The numbers that follow are not calculations or measurements: all are machine-learned estimates of what the specified method would give. Some random noise has been added.

System: the Zr–S complex (Zr(Si)–S(Ge)) in zinc-blende Si0.5Ge0.5 (an ordered alloy); functional: ML-DFT-HSE06; binding energy E_b (neutral pair from neutral constituents, positive means attraction): 1.7 eV.
For Ca(111) on Ti-terminated Ti$_2$AlC(0001) (211 MAX structure) with an amount of B equivalent to 1.29 ML where the two meet (remark: this method has passed no lab check, and failed one on pairs that react), the ML-r2SCAN+rVV10 work of separation (relaxed, with the impurity staying on whichever surface gives the lower energy) is 2.9 J/m2.
Using ML-DFT-r2SCAN, we find that the relaxed work of separation (cost per unit area of detaching the film, with the impurity on the more favourable face) for Pt(001) on HfSiO$_4$(100) (zircon structure) with 12.8 atoms/nm² of B where the two meet (remark: not checked against measurements) is 0.9 J/m2.
The predicted relaxed film-substrate work of separation for TiAl(101)/Ta$_2$C(01$\bar{1}$2) (anti-CdI2 structure) with a sheet density of 5.3e14 F atoms per cm² between film and substrate (remark: not checked against measurements), using ML-DFT-r2SCAN, is 1.4 J/m2.
For reference, the ML-DFT-HSE06 association energy (neutral pair from neutral constituents, isolated defects minus complex) for Be on Ge's site next to interstitial Ni in zinc-blende SiGe (F-43m, an ordered alloy) is 1.7 eV.
In ML-DFT-HSE06, the binding energy of the complex (neutral pair from neutral constituents, energy released on pairing) associated with the cobalt interstitial paired with a silicon vacancy in elemental silicon is 4.0 eV.
Evaluating the binding energy (positive if they attract) (between neutral defects) for a substitutional Br impurity at the O site neighboring an interstitial F atom in zircon-type HfSiO4 with ML-DFT-HSE06 gives 4.56 eV.
Method: ML-r2SCAN+rVV10; property: work of adhesion (energy per area to part the interface into relaxed surfaces, leaving the impurity where the energy is lower); structure: the Ag(001)/Ga$_2$O$_3$(100) (β-gallia structure) stack with Mn impurities at 4.3e14 cm⁻² between the layers (remark: this method failed a lab check: a work of adhesion's change between two substrates); value: 1.4 J/m2.
Our ML-DFT-HSE06 estimate of the binding energy (positive if they attract) (between neutral defects) for the hafnium–tin complex (HfSi–SnSi) in zincblende SiGe (an ordered alloy) is 0.4 eV.
As for an overlayer of Ag(111) on Ru-terminated RuSi(111) (caesium chloride structure) with an amount of C equivalent to 1.33 ML at the buried interface (remark: not checked against measurements), the work of separation after relaxation with ML-DFT-r2SCAN comes out at about 1.0 J/m2.
For B at an interstitial site at an interface site in the ZrGe$_2$/SiGe(110) stack (remark: an idealized interface), the ML-DFT-r2SCAN segregation energy (negative when the best interface site is more stable than a site inside the semiconductor) is -3.78 eV.
Method: ML-DFT-r2SCAN; property: relaxed separation energy per unit area; structure: Au(001) bonded to SiO$_2$(101) (α-cristobalite structure) with O at an areal density of 10.6 nm^-2 in between (remark: not checked against measurements); value: about 0.09 J/m2.
The value we adopt for the ML-DFT-HSE06 E_bind for neutral defects (positive if bound) of substitutional Sr next to substitutional O (SrGe–OGe) in Ge is 3.5 eV.
Turning to TiN(001) on OsO$_2$(110) (rutile structure) with 0.40 ML of O where the two meet (remark: this method has passed no lab check, and failed one on pairs that react), the ML-r2SCAN+rVV10 relaxed separation work amounts to 2.1 J/m2.
